Surrogate-model predictions

When a film of Ti3AlC2 (0001) [P63/mmc] on Ti (10-11) [P63/mmc] is calculated with ML-r2SCAN+rVV10, the work per unit area to separate the interface into two free surfaces is 4.2 J/m^2.

When Fm-3m HfB12(110) on I4/mcm Fe2B(001) is calculated with ML-r2SCAN+rVV10, the work per unit area to separate the interface into two free surfaces is 4.8 J/m^2.

When Ni(111) on V2C(110) (ζ-Fe2N structure) is calculated with ML-r2SCAN+rVV10 (remark: this method has passed no lab check, and failed one on pairs that react), the reversible work per unit area to separate the interface into two free surfaces is 4.2 J/m^2.

We ran ML-r2SCAN+rVV10 on a film of MnBi (10-10) [P63/mmc] on NbC (100) [Fm-3m] and found that its work per unit area to separate the interface into two free surfaces is 1 J/m^2.

We ran ML-r2SCAN+rVV10 on Im-3m Cs(110) on F-43m InP(110) (remark: this method failed a lab check: work of separation) and found that its work per unit area to separate the interface into two free surfaces is 0.8 J/m^2.

We ran ML-r2SCAN+rVV10 on a film of Pd20Te7 (11-20) [R-3] on Hf (10-10) [P63/mmc] and found that its work per unit area to separate the interface into two free surfaces is 4.2 J/m^2.

When a film of YCu5 (11-21) [P6/mmm] on IrO2 (100) [P42/mnm] is calculated with ML-r2SCAN+rVV10, the work per unit area to separate the interface into two free surfaces is 3.5 J/m^2.

We ran ML-r2SCAN+rVV10 on a film of CoPt (001) [P4/mmm] on ErSb (100) [Fm-3m] and found that its work per unit area to separate the interface into two free surfaces is 2.8 J/m^2.

We ran ML-r2SCAN+rVV10 on a film of PrCd (100) [Pm-3m] on CuMnAs (100) [P4/nmm] and found that its work per unit area to separate the interface into two free surfaces is 2.2 J/m^2.

We ran ML-r2SCAN+rVV10 on Pm-3m CoGa(110) on P63/mmc LaSeF(10-12) (remark: this method failed a lab check: work of separation) and found that its work per unit area to separate the interface into two free surfaces is 1.2 J/m^2.

When a film of PrCd (111) [Pm-3m] on NbSi2 (0001) [P6222] is calculated with ML-r2SCAN+rVV10, the work per unit area to separate the interface into two free surfaces is 2.5 J/m^2.

We ran ML-r2SCAN+rVV10 on a Ca (001)/C-terminated W2C (110) stack (remark: this method has passed no lab check, and failed one on pairs that react) and found that its reversible work per unit area to separate the interface into two free surfaces is 2.6 J/m^2.

We ran ML-r2SCAN+rVV10 on a La (111)/Ta3N5 (110) stack (remark: this method failed its lab check) and found that its reversible work per unit area to separate the interface into two free surfaces is 2.2 J/m^2.

When a film of ScB12 (100) [Fm-3m] on 4H SiC (11-20) is calculated with ML-r2SCAN+rVV10 (remark: this method failed a lab check: work of separation), the work per unit area to separate the interface into two free surfaces is 3.7 J/m^2.

We ran ML-r2SCAN+rVV10 on a film of Ir2P (110) [Fm-3m] on MgSiN2 (100) [Pna21] (remark: this method failed a lab check: work of separation) and found that its work per unit area to separate the interface into two free surfaces is 2.1 J/m^2.

When a film of Y2MoO6 (100) [C2/c] on InPO4 (011) [Cmcm] is calculated with ML-r2SCAN+rVV10, the work per unit area to separate the interface into two free surfaces is 1.5 J/m^2.